Approximate values from a learned model for possibly hypothetical materials (not first-principles results).

an ML model of a dielectric-dependent hybrid + SOC gives the β-(Al0.625Ga0.375)2O3/β-(Al0.75Ga0.25)2O3 interface, (010) orientation, at the in-plane lattice constant of β-Ga2O3 (remark: this method failed a lab check) a barrier height for electrons going from β-Al1.25Ga0.75O3 to β-Al1.5Ga0.5O3 of 0.18 eV.

ML-r2SCAN+rVV10 predicts that WSe2 monolayer in contact with Ag (110) has an unrelaxed work of separation W_sep of 0.69 J m⁻².

ML-r2SCAN meta-GGA gives a trigonal SnCs2Te4(0001) slab (space group #164) a γ_surf of 0.10 J m⁻².

ML-HSE06 + SOC predicts that the GaAsP (43.75% P)/AlAs interface, (110) orientation, at the in-plane lattice constant of GaAs (remark: this method failed a lab check) has a barrier height for holes going from GaAs0.5625P0.4375 to AlAs of 0.43 eV.

ML-r2SCAN meta-GGA gives tetragonal Au21Ir3Ag6Sc2 (space group #123) an estimated bandgap energy of 0.00 eV.

ML-r2SCAN+rVV10 predicts that N8H10Cl2 (space group C2/c) has a CBM effective mass of 2.22 m_e.

ML-r2SCAN+rVV10 predicts that hexagonal Bi3InAu3Zr (space group #194) has an estimated bandgap energy of 0.00 eV.

ML-r2SCAN meta-GGA predicts that monoclinic NbYTlO2 (space group #8) has a G of 48.8 GPa.

ML-r2SCAN+rVV10 predicts that the (211) surface of Ca3Sc2Si3O12 (space group Ia-3d) has a VBM depth below vacuum of 5.70 eV.

ML-HSE06 hybrid DFT predicts that N on O's site in PdGeO4 (space group C2/m) (remark: further charges may be stable) has an ε(0/-) − E_v of 2.18 eV.

ML-r2SCAN meta-GGA predicts that monoclinic CdSr3B8S16 (space group #3) (temperature: 300) has an isotope-pure κ_ph at T = 300 K, averaged over directions (BTE, r2SCAN) of 1.61 W/(m K).

ML-r2SCAN+rVV10 predicts that monoclinic Si7H9AuCl2Se (space group #15) has a CBM effective mass of 0.81 m_e.